# Predictions of a model fitted to DFT for materials that may not exist (not first-principles results)

Crystal	Space group	Functional	Result
film of Zn(0001) on PtSn(10-10)	-	ML-r2SCAN+rVV10	contact potential difference -0.24 eV
SrCaGa3	Cmcm	ML-r2SCAN	characteristic Debye temperature Θ 297 K
Hf2TiV	I41md	ML-r2SCAN	absorptive part of the interband relative permittivity at 0.5 eV 58
Cd2SF3	Imma	ML-r2SCAN+U	shear sound velocity 1.83 km s⁻¹